Predictions of a model fitted to DFT (not calculations)

| crystal | space group | system | functional | remark | result |
|---|---|---|---|---|---|
| hafnium vanadium carbide (HfV26C27) | Fm-3m, cubic | (110) face | ML-r²SCAN | - | WF 4.14 eV |
| lithium strontium chromium fluoride (LiSrCrF6) | P21/c, monoclinic | - | ML-r2SCAN+U | - | elastic shear modulus 26.9 GPa |
| Ge/In0.25Al0.75As on AlAs0.8125Sb0.1875(001) | - | - | ML-HSE06 with spin–orbit coupling | this method failed a lab check | VBO (first layer − the second layer) 1.04 eV |
| C6H8NNaO5 | R3, rhombohedral | - | ML-r²SCAN | - | mean κ_lat at 300 K with no phonon–isotope scattering (r2SCAN phonon BTE) 1.27 W m⁻¹ K⁻¹ |
| La3Zr3TiSe2N7 | R3, rhombohedral | - | ML-r²SCAN | - | CBM effective mass 0.78 mₑ |
| intermetallic Ba2PdSn6(0001) surface | P-3m1, trigonal | - | ML-r²SCAN | - | WF 3.26 eV |
| Sc6Ag2PdPt2Rh | Pmmm, orthorhombic | - | ML-r²SCAN | - | elastic shear modulus 39.8 GPa |
| amorphous Mg75Si25 oxynitride with 20% N | - | - | ML-r2SCAN with HSE06's shift | a learned potential made the glass; this method failed a lab check | predicted optical band gap (Tauc) 4.23 eV |
| hafnium zirconium germanide (HfZrGe) | P-62m, hexagonal | (10-10) face | ML-r²SCAN | - | WF 3.77 eV |
| FeLaF6 | R-3 | - | ML-r2SCAN+U | - | hole effective mass mp* 13.2 mₑ |
| barium calcium gallium oxide (Ba2CaGa2O6) | I4/mmm, tetragonal | (301) face | ML-r²SCAN | - | E_vac − E_VBM 4.40 eV |
| Ti2Pd/InAs (100) Schottky junction | - | - | ML-r2SCAN with HSE06 band edges | this method failed a lab check | Ec − EF at the interface -0.45 eV |
| ordered Ga0.75Al0.25P | I-42m, tetragonal | Fe on the Ga site (FeGa) | ML-r2SCAN with HSE06 band edges | further charges may be stable | ε(1+/0) − Ev 0.12 eV |
| K2Te2O7 | C2/c, monoclinic | - | ML-r²SCAN | - | static εr 9.2 |
| SrGe0.25Ti0.75O3/KNb0.75Ta0.25O3 heterostructure, strained to KTaO3 (001) | - | - | an ML model of a dielectric-dependent hybrid with spin–orbit coupling | this method failed a lab check | VBO (first layer − the second layer) 0.18 eV |
| ScNbCo12B6C6 | P3m1, trigonal | - | ML-r²SCAN | - | Drude plasma frequency 1.94 eV |
| LaNiPdSb2 | P4/nmm | - | ML-r²SCAN | - | compression modulus 102 GPa |
| intermetallic Sc3Zn2(100) surface | C2/m, monoclinic | - | ML-r²SCAN | - | E_surf 1.37 J m⁻² |
| glassy Al26.5Sr16.9O56.6 | - | - | ML-r²SCAN | a learned potential made the glass | static relative permittivity 10.1 |
| V3Sb2S6 | P63/mcm, hexagonal | - | ML-PBEsol | - | ΔEf -0.80 eV/atom |
| amorphous In53Zn41W6 oxide | - | - | ML-r²SCAN | a learned potential made the glass | static relative permittivity 16.2 |
| Y3AlO6 | Cmc21 | Zn on Al's site | ML-r2SCAN with HSE06 band edges | further charges may be stable | ε(0/1-) − Ev 1.33 eV |
| glassy Si30.8Zr3.8O57.5N7.8 | - | - | ML-r2SCAN+rVV10 | a learned potential made the glass | mass density 2.62 g/cm³ |
| Ca2ZrSi8O20 | I422, tetragonal | - | ML-r²SCAN | - | hole effective mass mp* 5.8 mₑ |